Neural-network predictions for possibly hypothetical materials (not simulated directly)

When B<sub>2</sub>H<sub>8</sub>N<sub>2</sub>S<sub>2</sub>Zn<sub>2</sub> [Pbca, no. 61] is calculated with ML-r2SCAN+rVV10, the electron effective mass along [001] is 0.73 m₀. When HfNiO<sub>6</sub>Pr<sub>2</sub> [P2<sub>1</sub>/c, no. 14] is calculated with ML-r2SCAN+U and HSE06, the position of the strongest infrared absorption band is 330 1/cm.